A fitted model's guesses for materials that may not exist (not simulated directly):

compound & space group & system & functional & remark & result \\
\hline
Y3Ga6Sn2Ge4 & P6/mmm & Ga migration by the vacancy mechanism, path: the easiest & ML-r²SCAN on a learned potential's paths & - & migration barrier 0.4 eV \\
crystalline IrNb gate on HfSiO4 & - & - & ML-DFT (r2SCAN) & a learned potential made the glass & unrelaxed work of adhesion 2.6 J m-2 \\
K2AuVSe4 & Pc, #7 & (010) slab & ML-DFT (r2SCAN) & - & ionization potential (IP) 4.7 eV \\
interface of GaAs with AlAsP (P fraction 0.625), strained to Hg0.125Mg0.875S (001) & - & - & ML-HSE06+SOC & this method failed a lab check & conduction band offset (AlAs0.375P0.625 relative to GaAs) -0.2 eV \\
ErSi contact on AlP(001) & - & - & ML-DFT (r2SCAN) & - & energy per unit interface area 0.0 J m-2 \\
CoV2F9 & P-3m1, #164 & (0001) slab & ML-DFT (r2SCAN) & - & E_vac − EF 6.4 eV \\
Co4SbAs3 & P21/m, #11 & - & ML-DFT (r2SCAN) & - & formation enthalpy -0.1 eV per atom \\
CaMgCoAu & Cm & - & ML-DFT (r2SCAN) & - & ρ(300 K) 24 micro-ohm cm \\
TaMnIr & Pnma & Mn and Ir on each other's sites, charge: 0 & ML-DFT (r2SCAN) & - & energy cost of swapping two nearby atoms 0.7 eV \\
rhombohedral InF3(01-12)/tetragonal BiOCl(001) interface & - & - & ML-r²SCAN+rVV10 with HSE06 band edges & - & valence band offset (InF3 relative to BiOCl) -2.7 eV \\
Sn5Te8O22 & P63/m, #176 & - & ML-DFT (r2SCAN) & - & modulus of rigidity (G) 20 GPa \\
Zn3Co5Ni2Pt10O30 & P-1, #2 & - & ML-hybrid DFT (HSE06) & - & predicted VBM–CBM gap 2.6 eV \\